Estimates for ideal, clean interfaces

Crystal & Functional & Remark & Work of separation [J/m^2] \\
\hline
Cmcm SnSe(010) on I-4 Cu2ZnGeTe4(001) & ML-predicted r2SCAN+rVV10 & - & 0.6 \\
chalcopyrite AgGaTe₂(110) on top of orthorhombic InS(010) & ML-predicted r2SCAN+rVV10 & - & 0.6 \\
chalcopyrite ZnSnSb₂(101) on top of orthorhombic TlF₃(010) & ML-predicted r2SCAN+rVV10 & - & 1.5 \\
Pnma Ir2Si(001) on P6/mmm HfB2(0001) & ML-predicted r2SCAN+rVV10 & - & 5.7 \\
cubic NdB₆(111) on top of L12 HfIr₃(111) & ML-predicted r2SCAN+rVV10 & - & 4.4 \\
cubic MgAg(100) on top of orthorhombic TiSi(001) & ML-predicted r2SCAN+rVV10 & - & 2.1 \\
Fm-3m Ca(100) on P6/mmm YGa2(10-11) & ML-predicted r2SCAN+rVV10 & - & 1.7 \\
hexagonal Pt₂B(0001) on top of trigonal MgCl₂(0001) & ML-predicted r2SCAN+rVV10 & this method failed a lab check: work of separation & 0.3 \\
MoSi2-type TaNi₂(112) on top of monoclinic MgV₂O₆(001) & ML-predicted r2SCAN+rVV10 & this method failed a lab check: work of separation & 2.6 \\
tetragonal CoPt(001) on top of rhombohedral BaSiF₆(101̄0) & ML-predicted r2SCAN+rVV10 & this method failed a lab check: work of separation & 0.3 \\
P6/mmm LaZn5(10-10) on P63/mmc Mg(10-10) & ML-predicted r2SCAN+rVV10 & - & 1.9 \\
body-centered tetragonal In(101) on top of rhombohedral MnTiO₃(0001) & ML-predicted r2SCAN+rVV10 & this method failed a lab check: work of separation & 0.9 \\
AlB2-type YSi₂(112̄0) on top of TaN(101̄0) (P6̄m2) & ML-predicted r2SCAN+rVV10 & - & 1.5 \\
fcc Cu(111) on top of rhombohedral NdAlO₃(011̄2) & ML-predicted r2SCAN+rVV10 & this method failed a lab check: work of separation & 1.1 \\
P63/mmc Cd(10-10) on P42/mnm MoO2(100) & ML-predicted r2SCAN+rVV10 & - & 0.8 \\
cubic MgAu(111) on top of orthorhombic NiGe(101) & ML-predicted r2SCAN+rVV10 & - & 2.1 \\
hexagonal Ti₂GaC(0001) on top of rhombohedral GeSb₂Te₄(0001) & ML-predicted r2SCAN+rVV10 & this method failed a lab check: work of separation & 2.4 \\
cubic Mg₂Sn(111) on top of cubic GeTe(111) & ML-predicted r2SCAN+rVV10 & - & 0.7 \\
Rh(111) on W-ended W2B(001) (CuAl2 structure) & ML-predicted r2SCAN+rVV10 & this method has passed no lab check, and failed one on pairs that react & 6.3 \\
fcc Rh(100) on top of C15 YPt₂(100) & ML-predicted r2SCAN+rVV10 & - & 4.3 \\
fcc Co(100) on top of corundum-type Mg₄Nb₂O₉(0001) & ML-predicted r2SCAN+rVV10 & this method failed a lab check: work of separation & 0.5 \\
trigonal Ti₃O(101̄0) on top of Ruddlesden-Popper Ba₂ZrS₄(001) & ML-predicted r2SCAN+rVV10 & this method failed a lab check: work of separation & 1.8 \\
body-centered tetragonal In(101) on top of cubic Ir(111) & ML-predicted r2SCAN+rVV10 & - & 3.2 \\
P6/mmm CoSn(0001) on I-4 Ni3P(110) & ML-predicted r2SCAN+rVV10 & - & 3.1 \\
C2/m BaBiO3(001) on P21/m V2O5(001) & ML-predicted r2SCAN+rVV10 & - & 0.7 \\
Fm-3m NdSe(100) on R-3m SrSn2As2(0001) & ML-predicted r2SCAN+rVV10 & - & 0.7 \\
orthorhombic PdSi(011) on top of tetragonal Sn(101) & ML-predicted r2SCAN+rVV10 & - & 1.6 \\
bcc W(111) on top of β-Ta₂N(0001) & ML-predicted r2SCAN+rVV10 & - & 5.4 \\
Mg(0001) on RuB2(210) (ruthenium diboride structure) & ML-predicted r2SCAN+rVV10 & this method has passed no lab check, and failed one on pairs that react & 2.5 \\
fcc Co(100) on top of ferroelectric orthorhombic HfO₂(100) & ML-predicted r2SCAN+rVV10 & this method failed a lab check: work of separation & 1.7 \\
cubic BaNbO₃(100) on top of body-centered tetragonal In(001) & ML-predicted r2SCAN+rVV10 & - & 1 \\
cubic CoGa(111) on top of trigonal La₂O₃(011̄1) & ML-predicted r2SCAN+rVV10 & this method failed a lab check: work of separation & 1.8 \\